A machine-learned model estimated all of the following values to approximate the stated functional; they are not calculations or measurements. Some random noise has been added.

The entry for a H interstitial complexed with a vanadium interstitial in bixbyite In2O3 records the ML-estimated HSE06 binding energy (positive if they attract) (between neutral defects) as about 0.2 eV.
[ML-estimated HSE06] The association energy (isolated defects minus complex) for neutral pair from neutral constituents for a Coᵢ-Zrᵢ pair in ZnGaInO₄ (#10, an ordered alloy) is 0.16 eV.
For a substitutional Sn impurity at the Si site adjacent to a substitutional H impurity at the C site in 3C-silicon carbide (F-43m, cubic), ML-estimated HSE06 gives the binding energy Eb (neutral defects, isolated defects minus complex) as 2.0 eV.
Q: What is the ML-estimated HSE06 binding energy (positive if they attract) (between neutral defects) for substitutional bromine on the nitrogen site neighboring interstitial lithium (Br<sub>N</sub>–Li<sub>i</sub>) in AlN? A: about 0.2 eV.
For the binding energy (positive if they attract) (between neutral defects) for the complex formed by the cobalt interstitial and substitutional fluorine on the nitrogen site in alpha-gallium mononitride, the ML-estimated HSE06 value is 1.47 eV.
For the Fe(i)–Sc(i) center in θ-Al2O3, we find the ML-estimated HSE06 association energy for neutral pair from neutral constituents (energy cost of separating the pair) to be about 0.3 eV.
The E$_{bind}$ (energy cost of separating the pair) for neutral pair from neutral constituents that ML-estimated HSE06 assigns to a C–La defect pair (C$_{\mathrm{i}}$–La$_{\mathrm{Ga}}$) in CuAu-I ordered As$_2$GaIn (P-4m2, ordered arrangement of the alloy atoms) is about 0.83 eV.
With exchange and correlation described by ML-estimated HSE06, the pairing energy for neutral defects (energy cost of separating the pair) for a complex of a niobium substitutional on boron and a rhenium substitutional on boron in cubic BN (F4̄3m, #216) is 1.3 eV.
Entry for a complex of a substitutional Pt impurity at the Zr site and a B interstitial in zircon-type ZrSiO₄: ML-estimated HSE06 association energy for neutral pair from neutral constituents (positive = bound) = about 7.2 eV.
When a S–Mn defect pair (S_O–Mn_Zn) in wurtzite zinc monoxide is treated with ML-estimated HSE06, the Eb for neutral pair from neutral constituents (positive means attraction) is about 0.1 eV.
For the pair binding energy for single-layer tungsten diselenide with a single W adatom sitting right next to the Bi_W substitutional defect (remark: all defects neutral), the ML-estimated HSE06 value is 4.6 eV.
System: Sb on O's site next to interstitial B in rutile GeO2 (P42/mnm); functional: ML-estimated HSE06; binding energy of the complex for neutral defects (energy cost of separating the pair): -0.17 eV.
Turning to a silver–sodium defect pair (Ag(i)–Na(i)) in α-SnO, the ML-estimated HSE06 association energy (isolated defects minus complex) for neutral pair from neutral constituents amounts to 0.6 eV.
For the E_bind for neutral pair from neutral constituents (energy released on pairing) of Ag on Ti's site next to As on O's site in rutile TiO2 (P42/mnm), ML-estimated HSE06 yields about 3.8 eV.
